Estimates, from a fitted model

For each compound: ML-estimated elastic constant c12 [GPa]; ML-estimated enthalpy of formation [eV atom⁻¹]
Ge$_{0.71}$Sn$_{0.29}$O$_{2}$ | 160, -2.0
lithium chlorate | 16, -0.78
Eu2Cu2SnTe3Se2 | 27, -1.0
SPrCo10 | 110, -0.19
hexagonal KAgSO$_{4}$ (P6$_{3}$) | 37, -1.6
rubidium aluminum molybdate | 34, -2.4
OsC | 220, 0.12
cubic Pd$_{0.05}$Pt$_{0.95}$ (Fm$\bar{3}$m) | 240, 0.02
V$_{0.73}$Cr$_{0.27}$ | 130, -0.03
CsBaF$_{3}$ | 23, -3.6
cubic Pb$_{0.9}$Cd$_{0.1}$ (Fm$\bar{3}$m) | 40, -0.02
fluorine | 3.6, -0.22
Ca$_{0.9}$Y$_{0.1}$F$_{2.18}$ | 51, -4.2
Mo$_{3}$P$_{7}$ | 100, -0.52
ErCs$_{3}$F$_{6}$ | 16, -3.5
Fe0.63Mn0.37 | 100, -0.03